Machine-learning estimates for known or invented materials (not first-principles results):

We ran ML-r2SCAN meta-GGA on Zn15IrO16 (zinc iridium oxide) (P1) and found that its shear modulus is 38.6 GPa.
When UAs2O6 (R3) is calculated with ML-r2SCAN+rVV10, the shear modulus is 16.8 GPa.
When La2O2(O2) (C2/m) is calculated with ML-r2SCAN meta-GGA, the shear modulus is 49 GPa.
When KCrMo2O6 (potassium chromium molybdenum oxide) (Cmcm) is calculated with ML-r2SCAN+U, the shear modulus is 36.4 GPa.